ML estimates for possibly hypothetical materials.

a-Fe0.72B0.15P0.13 by ML-r2SCAN (remark: a learned potential made the glass) -> formation energy per atom -0.08 eV per atom
non-crystalline Te0.64As0.23Sb0.13 by ML-r²SCAN+rVV10 (remark: a learned potential made the glass) -> formation energy per atom 0.09 eV per atom
amorphous Sb2Te75Se23 by ML-r²SCAN+rVV10 (remark: a learned potential made the glass) -> formation energy per atom 0.11 eV per atom
non-crystalline Te0.53Se0.42Sn0.05 by ML-r²SCAN+rVV10 (remark: a learned potential made the glass) -> formation energy per atom 0.07 eV per atom
non-crystalline Sn0.61In0.28Al0.11O1.81 by ML-r²SCAN+rVV10 (remark: a learned potential made the glass) -> formation energy per atom -1.90 eV per atom
a-W0.72B0.24Al0.04 by ML-r2SCAN (remark: a learned potential made the glass) -> formation energy per atom 0.15 eV per atom
non-crystalline Sn0.53Si0.47Ox by ML-r²SCAN+rVV10 (remark: a learned potential made the glass) -> formation energy per atom -2.25 eV per atom
non-crystalline Te0.62Si0.33P0.05O2.02 by ML-r²SCAN+rVV10 (remark: a learned potential made the glass) -> formation energy per atom -1.73 eV per atom